{"formula": "PbHf₀.₂₅Sn₀.₇₅O₃–Ba₀.₅Pb₀.₅ZrO₃ heterointerface, (001) orientation, at the in-plane lattice constant of BaSn₀.₅Ge₀.₅O₃", "xc": "an ML model of a dielectric-dependent hybrid+SOC", "remark": "this method failed a lab check", "hole barrier from the first layer into the second [eV]": -0.01}
{"formula": "TaGe₂(0001) [P6₂22] with an Al(110) [Fm3̄m] overlayer", "xc": "ML-r2SCAN+rVV10", "remark": "this method failed a lab check", "work of separation [J/m²]": 2.71}
{"formula": "cadmium oxyorthosilicate (Cd₃SiO₅)", "sg": "P4₂/mcm", "case": "(100) facet", "xc": "ML-r²SCAN", "adsorption energy of H by r2SCAN [eV]": -0.85}
{"formula": "interface between Ce(111) and LaAlO₃(112̄0)", "xc": "ML-r2SCAN+rVV10 with HSE06 band edges", "electron barrier [eV]": 0.93}
{"formula": "Sr₃Yb₂Bi₄", "sg": "P2₁/c", "xc": "ML-HSE06", "predicted band gap [eV]": 0.27}
{"formula": "copper (Cu)", "sg": "Fm3̄m", "case": "Cu vacancy migration, path: the easiest", "xc": "ML-r2SCAN on a learned potential's paths", "migration barrier [eV]": 0.80}
{"formula": "amorphous Si–Ti–O (24.3 at.% Si, 9 at.% Ti and 66.7 at.% O)", "xc": "ML-r²SCAN", "remark": "a learned potential made the glass", "predicted gap with tail states [eV]": 3.59}
{"formula": "monolayer MoSi2N4 on Bi(0001)", "xc": "ML-r2SCAN+rVV10 with HSE06 band edges", "remark": "this method failed a lab check", "electron barrier [eV]": 0.30}
{"formula": "CuSi₂Ni₄Pt₉", "sg": "Cm", "xc": "ML-HSE06", "predicted band gap [eV]": 0.00}
{"formula": "Na₀.₅Ag₀.₅NbO₃–AgNbO₃ heterointerface, (001) orientation, at the in-plane lattice constant of BaSn₀.₇₅Ti₀.₂₅O₃", "xc": "an ML model of a dielectric-dependent hybrid+SOC", "remark": "this method failed a lab check", "electron barrier from the first layer into the second [eV]": -0.15}
{"formula": "interface between Au(001) and TeO₂(101)", "xc": "ML-r2SCAN+rVV10 with HSE06 band edges", "electron barrier [eV]": 1.77}
{"formula": "AlSb–CdSe heterointerface, (001) orientation, at the in-plane lattice constant of GaSb", "xc": "ML-HSE06+SOC", "remark": "this method failed a lab check", "electron barrier from the first layer into the second [eV]": -1.28}
{"formula": "CaLuZn₂", "sg": "Fm3̄m", "xc": "ML-HSE06", "predicted band gap [eV]": 0.00}
{"formula": "Cs₄Na₂SrPuGa₂F₁₈", "sg": "I4̄m2", "xc": "ML-r²SCAN", "remark": "without LO-TO splitting", "top optical phonon [cm-1]": 550}
{"formula": "amorphous Si–Ba–O–N (28.1 at.% Si, 10.9 at.% Ba, 48.8 at.% O and 12.2 at.% N)", "xc": "ML-r2SCAN+rVV10", "remark": "a learned potential made the glass", "density [g/cm³]": 3.56}
{"formula": "zinc aluminum selenide (ZnAl₂Se₄)", "sg": "C2", "case": "for T = 300 K", "xc": "ML-r²SCAN", "isotopically pure lattice thermal conductivity [W/(m K)]": 9.1}
{"formula": "RhSi₃", "sg": "P4₂/mnm", "case": "Si and Rh on each other's sites, charge: 0", "xc": "ML-r²SCAN", "energy to exchange two nearby atoms [eV]": 1.90}
{"formula": "amorphous TiAlP (atomic ratio Ti:Al:P = 44:28:28)", "xc": "ML-r²SCAN", "remark": "a learned potential made the glass; the modulus is about 15% above a fully relaxed glass's", "Young's modulus [GPa]": 143}
{"formula": "ZnSnF6", "sg": "R-3", "case": "Ti on Zn's site, in the growth that favours it most", "xc": "ML-r2SCAN with HSE06 band edges", "remark": "further charges may be stable", "formation energy with Fermi level in mid gap [eV]": -1.57}
{"formula": "Ca₀.₅Pb₀.₅GeO₃–Sr₀.₅Ca₀.₅Zr₀.₂₅Sn₀.₇₅O₃ heterointerface, (001) orientation, at the in-plane lattice constant of AgNbO₃", "xc": "an ML model of a dielectric-dependent hybrid+SOC", "remark": "this method failed a lab check", "electron barrier from the first layer into the second [eV]": 2.62}
{"formula": "FeSbSe", "sg": "P2₁/c", "case": "Se-site Cl (Cl_{Se}), defect formation energy minimized over growth conditions", "xc": "ML-r2SCAN with HSE06 band edges", "remark": "further charges may be stable", "formation energy with Fermi level in mid gap [eV]": 1.28}
{"formula": "amorphous GaSeS (atomic ratio Ga:Se:S = 21:69:10)", "xc": "ML-r2SCAN+rVV10", "remark": "a learned potential made the glass", "formation energy [eV/atom]": -0.25}
{"formula": "Si₂N₂O(110) [Cmc2₁] with a Cs₂S(100) [Pnma] overlayer", "xc": "ML-r2SCAN+rVV10", "remark": "this method failed a lab check", "work of separation [J/m²]": 1.03}
{"formula": "NaCaEu₃Ag₃H₂₄Ir₄", "sg": "Pm", "xc": "ML-r²SCAN", "predicted band gap [eV]": 0.11}